Estimates, from a fitted model

Columns: ML-estimated longitudinal sound velocity [km/s]; ML-estimated bulk modulus B [GPa]; ML-estimated Young's modulus [GPa]; ML-estimated formation enthalpy [eV/at.]; ML-estimated melting point [kelvin]
SbAg3S4 | 3.39, 41.0, 31.9, -0.17, 909
CeCuBiO | 3.59, 80, 86, -1.7, 1498
rhombohedral Au3Rh4 (R-3, no. 148) | 4.24, 207, 173, 0.09, 1482
LiHgP | 3.73, 56, 77, -0.39, 912
Li0.1Ti0.9ZnNi2Sb2 | 4.82, 100, 131, -0.49, 1271
cubic Mg0.9Cd0.1Se2 (Pa-3, no. 205) | 4.37, 56, 72, -0.9, 1150
SrV6S8 | 5.7, 86, 118, -1.3, 1817
Nb0.9Ti0.1FeSb | 5.7, 154, 217, -0.34, 1772
GeMn6O8 | 6.3, 142, 138, -2.0, 1714
Fe3P2 | 6.5, 165, 240, -0.47, 1448
KHoP2O7 | 4.92, 47.6, 69, -3.0, 1483
RbNa8In3As6 | 3.57, 28.3, 40.2, -0.54, 1014
ZrIrBi | 4.24, 149, 164, -0.8, 1894
MnF2.9Cl0.1 | 3.91, 22.2, 45.6, -2.7, 901
GaAs0.91P0.09 | 5.0, 75, 113, -0.43, 1396
Be1.4Mg0.6Si0.79Sn0.2Sb0.01 (Fm-3m) | 8.1, 81, 161, -0.08, 1369
MnPdAl | 5.1, 107, 127, -0.59, 1507
CrSnTe3 | 2.83, 33.2, 41.0, -0.31, 1003
KYSe2 | 4.15, 39.5, 62, -2.0, 1719
Ca2LaSe3Br | 4.06, 44.0, 59, -2.2, 1633
monoclinic MoBr4 (P21/c, no. 14) | 2.32, 13.8, 20.4, -0.68, 576
Ba0.92Ni4Sn2.49Sb9.51 | 4.18, 77, 105, -0.31, 1099
CrGeS3 | 4.41, 40.3, 62, -0.69, 1226
tetragonal CuCl1.8I0.2 (P42/mnm, no. 136) | 2.89, 17.2, 21.4, -0.67, 584
Sr3Tm2SO5 | 5.2, 98, 129, -3.4, 2195
V2.3Ge0.7O4 | 7.3, 173, 198, -2.3, 1867
CaSc3Zn2Sb5 | 4.23, 56, 81, -0.8, 1409
Fe2GeS4 (Pnma) | 5.1, 66, 81, -0.52, 1323
BeCdGe2As4 | 4.75, 73, 97, -0.15, 1078
ZnGe3O7 | 6.0, 116, 120, -1.9, 1478
K8Zn17.2Cu0.8Sb28 | 3.44, 37.8, 49.6, -0.23, 814
CdSb2Tb6 | 3.74, 59, 87, -0.73, 1756